# A fitted model's guesses for real and hypothetical materials (not calculations)

At the ML-r2SCAN with HSE06 band edges level, a S<sub>Br</sub> center in Br<sub>6</sub>Li<sub>4</sub>Sr (space group #63) (in the growth that favours it most) (remark: further charges may be stable) shows a formation energy (charge -1, Fermi level at VBM) of 3.30 eV.
According to ML-hybrid DFT (HSE06), Ru<sub>4</sub>SnV<sub>2</sub>Zn (space group #141) has a V/N of 14.0 Å3/atom.
According to ML-DFT (r2SCAN), Y8Mg10Ti4VNi3 (space group P4/mmm) (remark: probably metallic, and in good metals electrons carry most of the heat) has a κ<sub>L</sub>,min of 0.730 W/m-K.
At the ML-DFT (r2SCAN) level, Ca<sub>2</sub>Lu<sub>2</sub>O<sub>5</sub> (space group #123) shows a m<sub>e</sub>* (DOS) of 0.51 mₑ.